Learned estimates of DFT results for known or invented materials:

At the ML-r2SCAN+rVV10 with HSE06 band edges level, MoP(10-11) on YScO3(110) (remark: this method failed a lab check) shows a ΦBn of 2.88 eV.
According to ML-r2SCAN+rVV10 with HSE06 band edges, Ca(110) on CaS(100) (remark: this method failed a lab check) has a ΦBn of 0.18 eV.
According to ML-r2SCAN+rVV10 with HSE06 band edges, Im-3m Cs(110) on Cmce P(010) (remark: this method failed a lab check) has a ΦBn of 0.11 eV.
At the ML-r2SCAN+rVV10 with HSE06 band edges level, Ti3Se4(10-10) on SiO2(001) [P4_12_12] (remark: this method failed a lab check) shows a ΦBn of 2.92 eV.
At the ML-r2SCAN+rVV10 with HSE06 band edges level, TaS2(0001) on AgCd2GaS4(100) (remark: this method failed a lab check) shows a ΦBn of 1.44 eV.
At the ML-r2SCAN+rVV10 with HSE06 band edges level, hexagonal NbN(10-10) on HfS3(001) (remark: this method failed a lab check) shows a ΦBn of 0.93 eV.
According to ML-r2SCAN+rVV10 with HSE06 band edges, CoB(210) on AlGa3N4(010) [wurtzite (11-20)] (remark: this method failed a lab check) has a ΦBn of 1.45 eV.
According to ML-r2SCAN+rVV10 with HSE06 band edges, P42/nmc Nb4O5(100) on R-3m YOF(0001) (remark: this method failed a lab check) has a ΦBn of 2.17 eV.
According to ML-r2SCAN+rVV10 with HSE06 band edges, Ca(111) on TlF(001) (remark: this method failed a lab check) has a ΦBn of 0.40 eV.
According to ML-r2SCAN+rVV10 with HSE06 band edges, I4/mmm TiAl3(101) on R-3m YOF(0001) (remark: this method failed a lab check) has a ΦBn of 1.94 eV.
According to ML-r2SCAN+rVV10 with HSE06 band edges, Fm-3m Au(110) on R-3m Ba3V2O8(0001) (remark: this method failed a lab check) has a ΦBn of 2.81 eV.
At the ML-r2SCAN+rVV10 with HSE06 band edges level, PtCoO2(01-12) on NdGaO3(110) (remark: this method failed a lab check; 4f levels left out) shows a ΦBn of 2.65 eV.
According to ML-r2SCAN+rVV10 with HSE06 band edges, Ag(110) on CaZrO3(001) (remark: this method failed a lab check) has a ΦBn of 2.13 eV.
According to ML-r2SCAN+rVV10 with HSE06 band edges, P63/mmc Nd(0001) on Ima2 Ba2In2O5(100) (remark: this method failed a lab check; 4f levels left out) has a ΦBn of -0.19 eV.
According to ML-r2SCAN+rVV10 with HSE06 band edges, Zr(10-10) on NaCl(100) (remark: this method failed a lab check) has a ΦBn of 1.32 eV.
According to ML-r2SCAN+rVV10 with HSE06 band edges, LiZn(111) on ZrSe3(001) (remark: this method failed a lab check) has a ΦBn of 0.23 eV.
At the ML-r2SCAN+rVV10 with HSE06 band edges level, MoN(11-20) on BeS(100), fit 2 (remark: this method failed a lab check) shows a ΦBn of 1.91 eV.
According to ML-r2SCAN+rVV10 with HSE06 band edges, Bi(0001) on ZrSe2(0001) (remark: this method failed a lab check) has a ΦBn of 0.15 eV.
At the ML-r2SCAN+rVV10 with HSE06 band edges level, P213 CoSi(111) on P63/mmc SrCuAs(10-10) (remark: this method failed a lab check) shows a ΦBn of 0.69 eV.
At the ML-r2SCAN+rVV10 with HSE06 band edges level, PtSi(100) on SnO2(100) (remark: this method failed a lab check) shows a ΦBn of -0.28 eV.
At the ML-r2SCAN+rVV10 with HSE06 band edges level, Co2Al9(001) on HfS2(0001) (remark: this method failed a lab check) shows a ΦBn of 0.24 eV.
At the ML-r2SCAN+rVV10 with HSE06 band edges level, Mo2N(001) on PtGeSe(100), fit 2 (remark: this method failed a lab check) shows a ΦBn of 0.29 eV.
At the ML-r2SCAN+rVV10 with HSE06 band edges level, Fm-3m Fe3Al(110) on F-43m BAs(110) (remark: this method failed a lab check) shows a ΦBn of 1.20 eV.
According to ML-r2SCAN+rVV10 with HSE06 band edges, Cu2GeTe3(010) on TlCl(100) (remark: this method failed a lab check) has a ΦBn of 1.36 eV.
At the ML-r2SCAN+rVV10 with HSE06 band edges level, Lu(10-10) on ZnSe(110) (remark: this method failed a lab check) shows a ΦBn of 0.47 eV.
At the ML-r2SCAN+rVV10 with HSE06 band edges level, monoclinic MoO2(010) on cubic GeTe(100) (remark: this method failed a lab check) shows a ΦBn of 0.57 eV.
At the ML-r2SCAN+rVV10 with HSE06 band edges level, CoSi2(111) on LiF(100) (remark: this method failed a lab check) shows a ΦBn of 5.58 eV.
At the ML-r2SCAN+rVV10 with HSE06 band edges level, C2/m CuAl(10-1) on Fm-3m K2PtCl6(111) (remark: this method failed a lab check) shows a ΦBn of 0.51 eV.
According to ML-r2SCAN+rVV10 with HSE06 band edges, TiAl(110) on monoclinic HfO2(10-1) (remark: this method failed a lab check) has a ΦBn of 1.52 eV.
At the ML-r2SCAN+rVV10 with HSE06 band edges level, PtTe(0001) on Ba2SnO4(001) (remark: this method failed a lab check) shows a ΦBn of 3.29 eV.
At the ML-r2SCAN+rVV10 with HSE06 band edges level, IrSi(101) on SrHfO3(010), fit 2 (remark: this method failed a lab check) shows a ΦBn of 2.26 eV.
According to ML-r2SCAN+rVV10 with HSE06 band edges, Ti2GaN(0001) on NbFeSb(110) (remark: this method failed a lab check) has a ΦBn of 0.43 eV.